README: all listed values are machine-learned estimates of what the stated method would give and should not be cited as calculations or measurements. Some random noise has been added.

Q: What is the ML-HSE06 trap binding energy (last interstitial only, all species neutral, positive if trapped) for one Au atom in an interstitial position added to a vacant site bordered by one B in substitutional positions in germanium? A: 4.8 eV.
We consider the nitrogen-aluminum pair (N_i–Al_i) in Si, for which the ML-HSE06 binding energy (energy cost of separating the pair) for neutral pair from neutral constituents is 2.8 eV.
For diamond-cubic Ge (Fd-3m) containing an extra Co atom between lattice sites attached to a monovacancy with two Ga substituted in its first shell, we find the ML-HSE06 capture energy (drop in energy on adding one neutral interstitial to the neutral cluster) to be 3.20 eV.
The value we adopt for the ML-HSE06 E_b (energy released on pairing) for neutral defects of O on Si's site next to interstitial Ag in diamond cubic Si (Fd-3m) is 1.8 eV.
For a single Cr interstitial trapped by a vacancy with two B on neighbouring lattice sites in Ge, ML-HSE06 gives the trap binding energy (last interstitial only, all species neutral, positive if trapped) as 4.26 eV.
Note that the ML-HSE06 stepwise interstitial binding energy for the Nb_i defect trapped by the B3V cluster in α-Ge (remark: all defects neutral) is about 4.72 eV.
For a vacancy with four Te on neighbouring lattice sites in silicon (Si) with the W_i defect attached (remark: all defects neutral), the interstitial-to-cluster binding energy at the ML-HSE06 level of theory is 0.2 eV.
Within ML-HSE06, the interstitial binding energy (relative to the existing neutral cluster and a distant neutral interstitial, positive if bound) for one N atom in an interstitial position added to the vacancy-centred Al4V cluster in silicon comes to 5.23 eV.
We report the ML-HSE06 interstitial trapping energy (energy before capture minus energy after, neutral charge states throughout) for a single Hf interstitial bound to the Be2V complex in Si-I as 3.5 eV.
If you need the binding energy E_b (neutral defects, positive means attraction) for a Bi_{Si}-Fe_{i} pair in silicon-I, ML-HSE06 gives 0.3 eV.
The ML-HSE06 number for the E_bind for neutral defects (> 0 is attractive) of the chlorine–iron complex (Cl_Si–Fe_i) in diamond cubic silicon is about 2.1 eV.
Going by ML-HSE06, the E_bind (energy released on pairing) for neutral pair from neutral constituents for a nearest-neighbor Li_i–Zr_Si pair in silicon should be 0.9 eV.
Within ML-HSE06, the binding energy of the complex (neutral defects, positive if bound) for H on Ge's site next to Na on Si's site in zinc-blende SiGe (F-43m, an ordered alloy) comes to about 2.73 eV.
The value we adopt for the ML-HSE06 attachment energy (one extra neutral interstitial joining a neutral cluster, positive if bound) of silicon containing the vanadium interstitial attached to a vacancy whose nearest neighbours include three C is 4.1 eV.
Applied to the Na-Sr pair (Na_Ge–Sr_Ge) in Ge, ML-HSE06 gives the binding energy (positive if they attract) (between neutral defects) as 2.81 eV.
